Machine-learning estimates, not calculations

## SiC (F-43m), vacancy-mediated Bi diffusion, 3C, on Si's site, paired with a vacancy of Si, charge +1
surrogate r2SCAN results
migration barrier: 6.39 eV